These calculated values have been blurred a little, so none is exact

monoclinic ordered Hf0.5Zr0.5O2 in Pc, no. 7, La–Y defect pair (La_Zr–Y_Hf), ordered alloy phase by approximate hybrid DFT (HSE06) (remark: the host may rearrange around La_Zr–Y_Hf(+2); the host may rearrange around La_Zr–Y_Hf(+1)) => double donor level (+2/+1) above Ev 0.31 eV
alpha-quartz GeO2 in P3121, F on O's site next to P on Ge's site by approximate hybrid DFT (HSE06) (remark: F_O–P_Ge(0) has rearranged away from the named sites) => transition level (+2/0) above Ev 3.34 eV
sapphire (aluminum oxide), Ga–Cu defect pair (Ga_Al–Cu_i) by approximate hybrid DFT (HSE06) => double donor level (+2/+1) above Ev 2.28 eV
monoclinic ZrO2 in P21/c, C on O's site next to Sr on Zr's site by approximate hybrid DFT (HSE06) (remark: C_O–Sr_Zr(+4) is lower with its parts further apart; the host may rearrange around C_O–Sr_Zr(+4); C_O–Sr_Zr(+4) may not be converged) => transition level (+4/+2) above Ev 2.73 eV
monoclinic hafnia, Y–F defect pair (Y_Hf–F_i) by approximate hybrid DFT (HSE06) (remark: the host may rearrange around Y_Hf–F_i(-1); Y_Hf–F_i can rearrange into a lower defect) => double acceptor level (−1/−2) above Ev 1.45 eV
diamond cubic Si in Fd-3m, S on Si's site next to interstitial N by approximate hybrid DFT (HSE06) => donor level (+1/0) above Ev 0.62 eV
gallium phosphide (GaP), O–Si defect pair (O_P–Si_Ga) by approximate hybrid DFT (HSE06) => transition level (+2/0) above Ev 0.47 eV
hexagonal La2O3 in P-3m1, Hf on La's site next to Hf on La's site by approximate hybrid DFT (HSE06) => transition level (0/−2) above Ev 5.08 eV
wurtzite ZnO in P63mc, vacancy of O next to a vacancy of Zn by approximate hybrid DFT (HSE06) => double donor level (+2/+1) above Ev 0.11 eV
bixbyite scandia, Al–N defect pair (Al_Sc–N_O) by approximate hybrid DFT (HSE06) (remark: Al_Sc–N_O(+5) can rearrange into a lower defect; the host may rearrange around Al_Sc–N_O(+5)) => transition level (+5/+4) above Ev 0.22 eV
4H-SiC in P63mc, Al on Si's site next to Si on C's site by approximate hybrid DFT (HSE06) => acceptor level (0/−1) above Ev 1.7 eV
alpha-quartz SiO2 in P3221, Al on Si's site next to Ga on Si's site by approximate hybrid DFT (HSE06) => acceptor level (0/−1) above Ev 1.5 eV
aluminum nitride (AlN), Ga–N defect pair (Ga_Al–N_i) by approximate hybrid DFT (HSE06) => acceptor level (0/−1) above Ev 2.76 eV
gallium nitride (GaN), Si–F defect pair (Si_Ga–F_i) by approximate hybrid DFT (HSE06) (remark: Si_Ga–F_i(+2) can rearrange into a lower defect) => transition level (+2/0) above Ev -0.11 eV